Surrogate-model predictions

We ran estimated r2SCAN+rVV10 on cubic Pd(110) with a cubic PdAs₂(100) overlayer and found that its work of separation is 3 J/m². When cubic CaF₂(110) with a hexagonal Hf(0001) overlayer is calculated with estimated r2SCAN+rVV10 (remark: this method failed a lab check: work of separation), the work of separation is 0.85 J/m². When hexagonal Sc₂O₂S(0001) with a hexagonal AuSn(101̄1) overlayer is calculated with estimated r2SCAN+rVV10 (remark: this method failed a lab check: work of separation), the work of separation is 0.52 J/m². We ran estimated r2SCAN+rVV10 on I4/mmm NbPd3(101) on Cmcm ScGe(111) and found that its work of separation is 2.99 J/m². We ran estimated r2SCAN+rVV10 on cubic Cr₃Si(111) with a hexagonal Ta₃AlC₂(0001) overlayer and found that its work of separation is 5.7 J/m². When the BaO(110) (rock salt type)/Pb(001) interface is calculated with estimated r2SCAN+rVV10 (remark: this method failed a lab check: a work of adhesion's change between two substrates), the work of separation is 0.76 J/m². We ran estimated r2SCAN+rVV10 on monoclinic NbAs₂(201̄) with a hexagonal Ti(101̄0) overlayer and found that its work of separation is 3.75 J/m². When Im-3m W(110) on Pa-3 FeS2(100) is calculated with estimated r2SCAN+rVV10 (remark: this method failed a lab check: work of separation), the work of separation is 2.97 J/m². We ran estimated r2SCAN+rVV10 on P6422 TaSi2(10-10) on Fm-3m Co2FeSi(110) and found that its work of separation is 4.17 J/m². We ran estimated r2SCAN+rVV10 on P4/mmm TiAl(001) on Fd-3m C(111) (remark: this method failed a lab check: work of separation) and found that its work of separation is 7.1 J/m². When CuPd(110) on PdCoO2(01−11) (delafossite structure) is calculated with estimated r2SCAN+rVV10 (remark: this method has passed no lab check, and failed one on pairs that react), the work of separation is 2.41 J/m². When orthorhombic SrY₂O₄(100) with a hexagonal Zn(0001) overlayer is calculated with estimated r2SCAN+rVV10 (remark: this method failed a lab check: work of separation), the work of separation is 0.82 J/m².